Machine-learning estimates for real and hypothetical materials (not first-principles results).

MoSi2 on H-terminated diamond(111) / ML-r²SCAN / interfacial energy per unit area (γ_int) 1.31 J m⁻²